Estimates for ideal, clean interfaces

{"formula": "Ca(110)/RuAl(100) interface", "xc": "estimated r2SCAN+rVV10", "ideal work of separation [J/m2]": 3.09}
{"formula": "TaN(101̄1) [P6̄2m]/CuMnAs(001) interface", "xc": "estimated r2SCAN+rVV10", "ideal work of separation [J/m2]": 2.7}
{"formula": "Rb₂CaH₄(001)/ZrSe₂(0001) interface", "xc": "estimated r2SCAN+rVV10", "ideal work of separation [J/m2]": 0.23}
{"formula": "BaGeF₆(011̄2)/TbN(100) interface", "xc": "estimated r2SCAN+rVV10", "ideal work of separation [J/m2]": 0.87}